Provenance: each value below was estimated by a machine-learned model emulating the named method, and none was calculated or measured. Some random noise has been added.

For Ni(001)/LiGaO2(010) (β-NaFeO2 structure) with B at a dose of 1.1e15 cm^-2 between film and substrate (remark: this method failed a lab check: a work of adhesion's change between two substrates), the ML-predicted r2SCAN+rVV10 relaxed work of separation is 2.98 J/m2.
For an extra Na atom between lattice sites at the interface between Zr6FeAl2 and Si(001) (remark: an idealized interface), the bulk-to-interface segregation energy at the ML-predicted r2SCAN level of theory is -1.05 eV.
Based on ML-predicted r2SCAN, the solute segregation energy (energy with the dopant at its preferred interface site less that with it in the semiconductor) for the VNi2/Ge(001) interface with Zn on a host lattice site (remark: an idealized interface) is estimated at -1.41 eV.
Note that the ML-predicted HSE06 pair binding energy (energy of the isolated neutral defects minus that of the neutral pair) for a complex of Zn substituting for Si and the Zr_Si substitutional defect at nearest-neighbour separation in SiGe is 0.18 eV.
For one Sb atom in place of a host Si atom sitting between the Rh film and the Si(111) surface (remark: an idealized interface), ML-predicted r2SCAN gives the segregation energy (dopant energy at the best interface site minus that inside the semiconductor) as -1.0 eV.
